Estimates, from a fitted model

ML-estimated Debye temperature Θ_D [K]
ErMnC₂, 495
Mn2Bi2O7 (Fd-3m), 417
BaCo₄Sb₁₀Si₂ (Im3̄), 305
Ir₂As (Fm3̄m), 276
In₂Au₀.₈Pd₀.₂, 180
Te₃Ce₃Bi₄, 181
GdCuPb, 247
Ni₇C₃, 427
LuCo4Si2, 447
Ta₅Si₂, 330
LiTi2B, 459
SrMn₃Sn, 268
NaY(MoO₄)₂, 366
La₃Ni₃As₃P₄O₉, 354
Gd₀.₈MgY₀.₂, 233
Ni₀.₂₇Au₀.₇₃, 201